Q: What does ML-r2SCAN give for ScCuGe (Pnma)?
A: The ε_2^inter(0.75 eV) is 24.4.

Q: What does ML-r²SCAN+rVV10 give for triclinic Er3Lu3CoF10 (P-1)?
A: The elastic tensor component C11 is 122 GPa.